Approximate values: calculated results with some random noise added.

For the Fᵢ defect in m-zirconium dioxide (remark: F_i(+1) can rearrange into a lower defect; the host may rearrange around F_i(0); F_i can rearrange into a lower defect), we find the approximate DFT-HSE06 (+/0) level relative to the valence band maximum to be 0.34 eV.
[approximate DFT-HSE06] The metastable (−/2−) level relative to the valence band maximum for the N_O-Hᵢ complex in θ-aluminum oxide (C2/m, #12) is 4.83 eV.
Approximate r2SCAN with HSE06 band edges | the a-ZrO₂/largely disordered CaPt interface, with 2 O/nm² at the interface (remark: a learned potential made the glass; doubtful) | Schottky barrier to the valence band | 4.34 eV
Note on the Ge_Zr-N_O complex in monoclinic zirconium dioxide: metastable (−/2−) level relative to the valence band maximum with approximate DFT-r2SCAN is 3.57 eV.
